| crystal | space group | case | functional | remark | result |
|---|---|---|---|---|---|
| Ca2Zr3Ta4Nb6Si10(112) surface | I4_1/a | - | ML-r²SCAN | - | surface formation energy 2.1 J/m2 |
| bilayer BrNiTe4 | - | - | ML-r²SCAN+rVV10 | this method failed a lab check | energy per unit area required to separate the layers 0.45 J/m2 |
| Zr4TaC5 | I4/mmm | (001) surface | ML-r²SCAN | - | E_vac − EF 3.7 eV |
| amorphous Nb39Ti38La23 oxide | - | - | ML-r²SCAN with HSE06's shift | a learned potential made the glass; this method failed a lab check | estimated optical band gap Eg from the Tauc plot 4.3 eV |
| NbAs | I41md | As migration by the interstitial mechanism, path: the easiest | ML-r²SCAN on a learned potential's paths | - | Em 0.8 eV |
| Y6Mg5Zn(010) surface | Cmmm | - | ML-r²SCAN | - | E_vac − EF 3.5 eV |
| Sr2InBiO6 | P21/c | - | ML-r²SCAN | - | average lattice thermal conductivity κL at 300 K without isotope scattering (Boltzmann transport equation, r2SCAN) 3 W/m-K |
| Sc5O4F7 | C2 | - | ML-r²SCAN | - | average electron effective mass 5 mₑ |
| CuPdBr4 | P-1 | - | ML-r²SCAN+rVV10 | - | hole effective mass mp* 4 mₑ |
| CaGeTePdO6 | P63mc | - | ML-HSE | - | estimated band-gap energy 2.7 eV |
| Sr2Rh3Zn(0001) surface | R-3m | - | ML-r²SCAN | - | r²SCAN ΔE_ads(H) -1.0 eV |
| cubic ScPd3(100) with a cubic HoTl(110) overlayer, fit 2 | - | - | ML-r²SCAN+rVV10 | this method failed a lab check | work per unit area to separate the interface into two free surfaces 3.5 J/m2 |
| amorphous Sb39Ge61 | - | - | ML-r²SCAN with HSE06's shift | a learned potential made the glass; this method failed a lab check | estimated optical band gap Eg from the Tauc plot 0.3 eV |
| Ta2AlC on AlGaSb2(001) | - | - | ML-r²SCAN | - | areal energy density of the interface 1.1 J/m2 |
| Cu2MnWTe5(0001) surface | P3 | - | ML-r²SCAN+rVV10 | - | E_vac − EF 4.9 eV |
| PdSn3 on a Ge(110) substrate | - | - | ML-r²SCAN | - | areal energy density of the interface 0.6 J/m2 |
| cubic SrTe(100) with a hexagonal Zr2InN(0001) overlayer | - | - | ML-r²SCAN+rVV10 with HSE06 band edges | this method failed a lab check | Schottky barrier height for electrons 0.0 eV |
| Ba4Cu3Sn | Pmmm | - | ML-r²SCAN | - | bulk elastic modulus 25 GPa |
| ordered CdTe0.5S0.5 | P3m1 | - | ML-r²SCAN and r²SCAN+rVV10 | - | static dielectric constant κ 10 |
| amorphous W50Ta29N12Co9 | - | - | ML-r²SCAN | a learned potential made the glass | mass density ρm 16.4 g/cm³ |
| Pb3SnO8 | P2 | - | ML-r²SCAN | - | static dielectric constant κ 18 |
| CdH2S2O8 | P2_1/c | - | ML-r²SCAN | - | hole effective mass mp* 7 mₑ |
| PtO2(001) surface | C2/m | from the bulk band edges | ML-HSE | - | valence band maximum below the vacuum level 8.5 eV |
| NbPt2 on N-terminated diamond(001) | - | - | ML-r²SCAN with HSE06 band edges | this method failed a lab check | Schottky barrier height for electrons 3.4 eV |
| TcCa electrode on a-HfO2 | - | - | ML-r²SCAN | a learned potential made the glass | rigid work of separation 2.7 J/m2 |
| amorphous Al65W35 oxynitride with 50% N | - | - | ML-r²SCAN with HSE06's shift | a learned potential made the glass; this method failed a lab check | estimated optical band gap Eg from the Tauc plot 3.4 eV |
| ML phosphorene/Co(0001) | - | - | ML-r²SCAN+rVV10 | - | unrelaxed W_sep 3.3 J/m2 |
| Ba2CaCu2 | P4/mbm | paired Ba-on-Ca and Ca-on-Ba antisites, charge: 0 | ML-r²SCAN | - | antisite pair formation energy (nearby sites) 0.1 eV |
| ScGaHfO5(110) surface | Pbcn | - | ML-r²SCAN | - | valence band maximum below the vacuum level 7.0 eV |
| C28H26N4O8 | P-1 | (01-1) surface | ML-r²SCAN | - | surface formation energy 0.1 J/m2 |
| Pr2MoO6 | Ccce | - | ML-r²SCAN+rVV10 | 4f levels left out | estimated band-gap energy 2.8 eV |
| Zr2PTe | P2_1/m | - | ML-HSE | - | estimated band-gap energy 0.0 eV |